Machine-learning estimates, not calculations

Fe on Ga's site next to interstitial O in InGaZnO4 in P2/m (an ordered alloy) was studied in estimated HSE06 (remark: shallow levels aren't counted), where its transition level ε(-/2-) measured from the VBM equals 2.82 eV. An aluminum vacancy defect complexed with a substitutional beryllium impurity at the aluminum site in alpha-aluminium oxide was studied in ML-HSE06 (remark: shallow levels aren't counted), where its transition level ε(0/-) measured from the VBM equals 1.48 eV.